According to ML-HSE06, Gd₄Ga₆O₁₅ (Ima2) has an electronic permittivity of 3.69.